Predictions of a model fitted to DFT for real and hypothetical materials (not calculations)

When Ti7Pd9Sb9 (P-4n2) is calculated with ML-DFT-r2SCAN, the interband contribution to ε2 at 5 eV is 8.2.